However they are worded, all statements below give machine-learned estimates of the named method's results, not calculations or measurements. Some random noise has been added.

In the surrogate r2SCAN description of HfIr3 on Si(001) with the Cr_i defect at the interface (remark: an idealized interface), the energy of segregation (dopant at the optimal interface site minus dopant in the semiconductor) is about -0.9 eV.
With exchange and correlation described by surrogate HSE06, the pairwise binding energy for germanium containing the Ni_i defect and one Ni atom in an interstitial position as nearest neighbours (remark: all defects neutral) is about 0.7 eV.
For a dopant-vacancy complex of composition TeZnV in germanium, the surrogate HSE06 total binding energy (energy released on assembling the neutral cluster from isolated neutral defects) is about 3.4 eV.
With surrogate HSE06, the defect-defect binding energy for Br on the Ge sublattice immediately neighbouring an extra Pt atom between lattice sites in germanium (remark: all defects neutral) is 2.07 eV.
The surrogate HSE06 functional places the pairing energy (isolated neutral defects minus neutral pair, positive if bound) for a single vanadium atom replacing Ge as a nearest neighbour of the O_i defect in SiGe, ordered as zinc blende (the real alloy is random) at 1.97 eV.
For the nearest-neighbour configuration of an interstitial Ni atom and the S_i defect in germanium, surrogate HSE06 gives the pair stabilization energy (energy saved by combining two neutral defects into a neutral complex) as 1.2 eV.
The short answer is that the surrogate HSE06 neutral binding energy (referenced to the two isolated neutral defects, positive if pairing is favoured) for the Ag_In substitutional defect next to the vanadium-on-In substitution in In0.5Ga0.5As, with In and Ga in alternate (001) planes (the real alloy is mostly random) is 0.8 eV.
Method: surrogate HSE06; property: pair binding energy; structure: an extra Cl atom between lattice sites as a nearest neighbour of substitutional As in germanium (remark: all defects neutral); value: 1.22 eV.
Within surrogate HSE06, the full dissociation energy (cost of separating the cluster into a vacancy and individual dopants, all neutral) for a vacancy whose nearest neighbours include three As and one P in Si (Fd-3m) comes to about 7.11 eV.
For the neutral-pair binding energy for the nearest-neighbour configuration of a single Zr atom replacing C and an interstitial Al atom in C (Fd-3m), the surrogate HSE06 value is 2.6 eV.
With surrogate r2SCAN, the interfacial dopant segregation energy for Be substituting for Ge located at the Ge(110)/Hf boundary (remark: an idealized interface) is -1.37 eV.
The surrogate HSE06 prediction for the binding energy (drop in energy from two distant neutral defects to one neutral pair) of the nearest-neighbour configuration of a single Al interstitial and Cu on the Si sublattice in Si (Fd-3m) is about 3.6 eV.
Surrogate r2SCAN | an interstitial Hf atom located at the Si(001)/YPd3 (relaxed from COD 1522384) boundary (remark: an idealized interface) | interfacial dopant segregation energy | about -2.81 eV
At the surrogate HSE06 level, the trap binding energy (last interstitial only, all species neutral, positive if trapped) for the complex formed when Cu at an interstitial site joins the S2V cluster in germanium is about 2.9 eV.
The defect-defect binding energy for Si (Fd-3m) with Cu occupying one Si site sitting right next to substitutional Ba (remark: all defects neutral), according to surrogate HSE06, is about 1.9 eV.
